These calculated values have been blurred a little, so none is exact

AlN, complex formed by a B atom occupying an Al lattice site and a N vacancy | approximate HSE06 hybrid DFT (remark: B_Al–v_N can rearrange into a lower defect) | acceptor ionization energy (0/-1) 4.2 eV